A fitted model's guesses (not first-principles results):

Calculations on monoclinic caesium pyrosulfate (C2/c) with ML-r2SCAN+U yield a shear modulus of 8 GPa.
Calculations on orthorhombic Fe$_{2}$CoCu$_{6}$Ir$_{3}$Pd$_{6}$ (Cmmm) with ML-r2SCAN meta-GGA yield a shear modulus of 73 GPa.
With ML-r2SCAN meta-GGA, we obtain for monoclinic La$_{9}$ZnCu$_{8}$Ge$_{14}$ (Pm) a shear modulus of 50 GPa.
Calculations on triclinic La$_{6}$GaTe$_{5}$ (P1) with ML-r2SCAN+rVV10 yield a shear modulus of 29 GPa.